Estimated by a model fitted to DFT

{"compound": "I-42m Cu2CdSnTe4(101) on F-43m GaN(110)", "method": "estimated r²SCAN+rVV10", "work of separation [J/m^2]": 0.77}
{"compound": "YSb(100) (Fm-3m)/Cs2S(001) (Pnma) interface", "method": "estimated r²SCAN+rVV10", "remark": "this method failed a lab check: work of separation", "work of separation [J/m^2]": 0.5}
{"compound": "W(110) (Im-3m)/LaPd3(100) (Pm-3m) interface", "method": "estimated r²SCAN+rVV10", "work of separation [J/m^2]": 4.34}
{"compound": "Fm-3m Pb(100) on I4/mcm TiSb2(101)", "method": "estimated r²SCAN+rVV10", "work of separation [J/m^2]": 1.02}
{"compound": "P213 RhSi(110) on Im-3m Na(110)", "method": "estimated r²SCAN+rVV10", "work of separation [J/m^2]": 1.53}
{"compound": "P42/mnm FeF2(001) on R3m Ga3PO7(11-20)", "method": "estimated r²SCAN+rVV10", "work of separation [J/m^2]": 2.09}
{"compound": "MoO2(101) (P42/mnm)/TlF(100) (Pbcm) interface", "method": "estimated r²SCAN+rVV10", "remark": "this method failed a lab check: work of separation", "work of separation [J/m^2]": 0.66}
{"compound": "AuZn(110) (Pm-3m)/CaCd2As2(10-11) (P-3m1) interface", "method": "estimated r²SCAN+rVV10", "remark": "this method failed a lab check: work of separation", "work of separation [J/m^2]": 1.08}
{"compound": "Fm-3m Co2MnAl(110) on Fm-3m BaSe(100)", "method": "estimated r²SCAN+rVV10", "remark": "this method failed a lab check: work of separation", "work of separation [J/m^2]": 0.94}
{"compound": "R-3m BaNiF6(10-10) on Ibam Ba2ZnBi2(010)", "method": "estimated r²SCAN+rVV10", "work of separation [J/m^2]": 2.29}
{"compound": "P-421c Pd4Se(100) on Fm-3m Pd(110)", "method": "estimated r²SCAN+rVV10", "work of separation [J/m^2]": 3.43}
{"compound": "Sr(0001) (P63/mmc)/SrO(100) (Fm-3m) interface", "method": "estimated r²SCAN+rVV10", "remark": "this method failed a lab check: work of separation", "work of separation [J/m^2]": 0.52}